Predictions of a model fitted to DFT for possibly hypothetical materials (not simulated directly).

Calculations on Cu3Ti2GaSe6 in C2 with ML-DFT (r2SCAN) yield an estimated derivative of the band gap with respect to ln V of 0.92 eV. With ML-DFT (r2SCAN), we obtain for Bi6Zn3RaBa2O15 in Cm an estimated derivative of the band gap with respect to ln V of 2.47 eV. With ML-r²SCAN+U, we obtain for SrCr2(SeO3)4 in P2/m an estimated derivative of the band gap with respect to ln V of -1.25 eV. With ML-DFT (r2SCAN), we obtain for HfNbAs3S12 in R3c an estimated derivative of the band gap with respect to ln V of 0.67 eV.